Output of a DFT surrogate for known or invented materials (not calculations).

Formula  Symmetry  Functional  Spin polarisation of current [%]
Sr6Mn3RuO14  Amm2  ML-r²SCAN+U  96
NbCoB3  Pca21  ML-DFT (r2SCAN)  -5